# Estimates from a network trained on simulations for known or invented materials (not first-principles results)

* KBiGeO4 (space group P21/m): ML-r2SCAN + SOC spin-splitting parameter α of the valence band 0.0000 eV Å
* AsVO<sub>5</sub> (space group C2/c, No. 15): ML-r2SCAN + SOC spin-splitting parameter α of the valence band 0.0000 eV Å
* Tl<sub>2</sub>VSeS<sub>2</sub> (space group C2/m, No. 12): ML-r2SCAN + SOC spin-splitting parameter α of the valence band 0.0000 eV Å
* Sr<sub>2</sub>TaAgO<sub>5</sub> (space group Fd-3m, No. 227): ML-r2SCAN + SOC spin-splitting parameter α of the valence band 0.0000 eV Å
* BaAsScSe<sub>3</sub> (space group P2<sub>1</sub>/m, No. 11): ML-r2SCAN + SOC spin-splitting parameter α of the valence band 0.0000 eV Å
* Li2SrCaBi2 (space group P-3m1): ML-r2SCAN + SOC spin-splitting parameter α of the valence band 0.0000 eV Å
* Cs2TlAgTe10 (space group P42/m): ML-r2SCAN + SOC spin-splitting parameter α of the valence band 0.0000 eV Å
* ordered Cd<sub>0.75</sub>Zn<sub>0.25</sub>S (space group Amm2, No. 38): ML-r2SCAN + SOC spin-splitting parameter α of the valence band 0.0733 eV Å
* RbOCl (space group Pmmn, No. 59): ML-r2SCAN + SOC spin-splitting parameter α of the valence band 0.0000 eV Å
* Cs<sub>3</sub>InGe<sub>4</sub>Te<sub>8</sub> (space group C2, No. 5): ML-r2SCAN + SOC spin-splitting parameter α of the valence band 0.3032 eV Å
* Mg<sub>2</sub>HgSeS<sub>2</sub> (space group Cmc2<sub>1</sub>, No. 36): ML-r2SCAN + SOC spin-splitting parameter α of the valence band 0.1153 eV Å
* Si4H6NiS6 (space group P21/c): ML-r2SCAN + SOC spin-splitting parameter α of the valence band 0.0000 eV Å
* Cs2K2ZnSb2 (space group R-3m): ML-r2SCAN + SOC spin-splitting parameter α of the valence band 0.0000 eV Å
* Zr<sub>3</sub>ZnCo<sub>3</sub>GeAs<sub>5</sub> (space group I-42d, No. 122): ML-r2SCAN + SOC spin-splitting parameter α of the valence band 0.0857 eV Å
* Fr<sub>3</sub>Bi<sub>2</sub>Cl<sub>9</sub> (space group P-3m1, No. 164): ML-r2SCAN + SOC spin-splitting parameter α of the valence band 0.0000 eV Å
* (NO<sub>2</sub>)PF<sub>6</sub> (space group C2/m, No. 12): ML-r2SCAN + SOC spin-splitting parameter α of the valence band 0.0000 eV Å
* Ho<sub>2</sub>As<sub>4</sub>O<sub>9</sub> (space group P-1, No. 2): ML-r2SCAN + SOC spin-splitting parameter α of the valence band 0.0000 eV Å
* Ba<sub>2</sub>Ti<sub>7</sub>O<sub>16</sub> (space group R-3, No. 148): ML-r2SCAN + SOC spin-splitting parameter α of the valence band 0.0000 eV Å
* KNaS<sub>5</sub> (space group Cm, No. 8): ML-r2SCAN + SOC spin-splitting parameter α of the valence band 0.0594 eV Å
* C<sub>36</sub>H<sub>30</sub>Cl<sub>4</sub>O<sub>2</sub>P<sub>2</sub>Cd (space group P-1, No. 2): ML-r2SCAN + SOC spin-splitting parameter α of the valence band 0.0000 eV Å
* K3InAs2 (space group P21/c): ML-r2SCAN + SOC spin-splitting parameter α of the valence band 0.0000 eV Å
* TaFe<sub>2</sub>AsO<sub>8</sub> (space group Pmma, No. 51): ML-r2SCAN + SOC spin-splitting parameter α of the valence band 0.0000 eV Å
* C<sub>9</sub>F<sub>6</sub>N<sub>6</sub> (space group P-1, No. 2): ML-r2SCAN + SOC spin-splitting parameter α of the valence band 0.0000 eV Å
* RbMg2Ta3O10 (space group P4/mmm): ML-r2SCAN + SOC spin-splitting parameter α of the valence band 0.0000 eV Å